Properties predicted by machine learning for real and hypothetical materials (not first-principles results).

With ML-r2SCAN meta-GGA, we obtain for ZnSnO3 [R-3, no. 148] a mean lattice thermal conductivity with one isotope of each element at 300 K by the Boltzmann equation in r2SCAN of 7 W/(m K).